# ML estimates (not first-principles results)

With ML-r2SCAN meta-GGA, we obtain for a neutral Ni vacancy in Y2NiIn8 (space group P4/mmm) (Ni-rich) a defect formation energy of 0.8 eV. With ML-r2SCAN meta-GGA, we obtain for KLaCuH5 (space group Ama2) a hole effective mass mh* of 1.1 m_e. Calculations on the (210) Li3TiH surface (space group Pm-3m) with ML-r2SCAN meta-GGA yield a surface energy σ of 0.8 J/m². Calculations on the interface of ZnTe with Al0.75Ga0.25As0.0625Sb0.9375 grown on GaSb(001) with ML-HSE06 + spin-orbit coupling (remark: this method failed a lab check) yield a conduction band offset Ec(Al0.75Ga0.25As0.0625Sb0.9375) − Ec(ZnTe) of -0.1 eV.